Approximate values from a learned model for possibly hypothetical materials (not simulated directly).

Calculations on orthorhombic Ta3Ga4Fe2O15 (space group #62) with ML-r2SCAN yield a ΔHf of -2.38 eV atom⁻¹.